formula, space group, system, functional, remark, result
Zr₂InN(0001) on top of SrMoO₄(001), -, -, ML-r2SCAN+rVV10 with HSE06 band edges, this method failed a lab check, Schottky barrier to the valence band 4.7 eV
Pa2Hf3Co, Pmna, -, ML-r²SCAN, -, mean atomic volume 21 Å^3/atom
monoclinic LiMnTe₂ (lithium manganese telluride), #11, -, ML-r2SCAN+rVV10, -, resistivity–mean free path product (ρλ) 39 ×10⁻¹⁶ Ω m²
tetragonal HfZr₄C₄ (hafnium zirconium carbide), #87, -, ML-r²SCAN, -, reflection dip wavelength λ_dip 476 nm
triclinic CaGaAlS₄ (calcium gallium aluminum sulfide), #2, -, ML-r²SCAN, -, Debye temp. (from avg. phonon frequency) 452 K
tetragonal SrAu₂O₄ (strontium gold oxide), #88, manganese at the strontium position, "ML-r2SCAN, against HSE06's band edges", -, depth ΔE of the deepest defect level from the closer of Ec and Ev 1.1 eV
Zr4ZnCu2AgF16, P-1, -, ML-r2SCAN+U, -, rate of change of the band gap with pressure 6 meV/GPa
hexagonal intermetallic LaRu₂Zn₃, #191, -, ML-r²SCAN, -, unscreened Drude plasma energy 4.1 eV
orthorhombic Zr₃GaPt₂Y₂Os, #38, -, ML-r²SCAN, -, absorptive part ε2 of the complex permittivity for 633 nm light 19
orthorhombic intermetallic Ag₂In₃Ga₉, #71, -, ML-r²SCAN, -, predicted E_gap with SO coupling 0.0 eV
trigonal intermetallic ScPd₂Ga₂Sn, #164, -, ML-r²SCAN, -, CIELAB lightness L* 82
Mg3Rh3In2, Pmmm, -, ML-r²SCAN, -, average imaginary part of the interband relative permittivity (800–2500 nm) 33